Estimated by a model fitted to DFT

TiC (100) (Fm-3m) grown on Ge2Sb2Te5 (0001) (P-3m1) by ML-predicted r2SCAN+rVV10 (remark: this method failed a lab check: work of separation) → work of separation 0.44 J/m²
Mg (10-10) (P63/mmc) grown on Cu3Sn (001) (Pmmn) by ML-predicted r2SCAN+rVV10 → work of separation 1.69 J/m²
TiAl(101) on Mo-ended Mo2B(001) (CuAl2 structure) by ML-predicted r2SCAN+rVV10 (remark: this method has passed no lab check, and failed one on pairs that react) → work of separation 4.58 J/m²
CaTi2O4 (001) (Cmcm) grown on TaP (001) (I41md) by ML-predicted r2SCAN+rVV10 → work of separation 2.75 J/m²
Pm-3m ErMg(110) on F-43m CdTe(110) by ML-predicted r2SCAN+rVV10 (remark: this method failed a lab check: work of separation) → work of separation 1.62 J/m²
I4/mcm Ta2Si(112) on P63/mmc Na3P(10-10) by ML-predicted r2SCAN+rVV10 (remark: this method failed a lab check: work of separation) → work of separation 2.01 J/m²
PbTiO3 (100) (Pm-3m) grown on RbLaS2 (10-14) (R-3m) by ML-predicted r2SCAN+rVV10 → work of separation 0.82 J/m²
Al (100) (Fm-3m) grown on Ir2Si (010) (Pnma) by ML-predicted r2SCAN+rVV10 → work of separation 3.98 J/m²
Nd2O2Te (103) (I4/mmm) grown on InP (110) (F-43m) by ML-predicted r2SCAN+rVV10 → work of separation 0.69 J/m²
Pmn21 WTe2(001) on P63/mmc Mo2GaC(10-12) by ML-predicted r2SCAN+rVV10 → work of separation 1.1 J/m²
TiAl (110) (P4/mmm) grown on Cu3Al (021) (Pmmn) by ML-predicted r2SCAN+rVV10 → work of separation 3.07 J/m²
MgSiAs2 (101) (I-42d) grown on KTaO3 (110) (Pm-3m) by ML-predicted r2SCAN+rVV10 → work of separation 1.24 J/m²
Ir2Si (100) (Pnma) grown on TiAl3 (001) (I4/mmm) by ML-predicted r2SCAN+rVV10 → work of separation 5.51 J/m²
Ag2GeO3 (001) (P212121) grown on PrBr3 (11-20) (P63/m) by ML-predicted r2SCAN+rVV10 → work of separation 0.7 J/m²
PrH2 (111) (Fm-3m) grown on BaAu2P4 (001) (Fddd) by ML-predicted r2SCAN+rVV10 (remark: this method failed a lab check: work of separation) → work of separation 1.63 J/m²
TlCl (100) (Pm-3m) grown on RbNdO2 (0001) (R-3m) by ML-predicted r2SCAN+rVV10 → work of separation 0.44 J/m²